Approximate values from a learned model (not simulated directly):

- VPd2 on Si(110), with segregated Mg: ML-r2SCAN with HSE06 band edges (remark: this method failed a lab check) φ_Bn 0.58 eV
- amorphous Ba86La14 oxide: ML-DFT (r2SCAN) (remark: a learned potential made the glass) static relative permittivity ε_r 18.4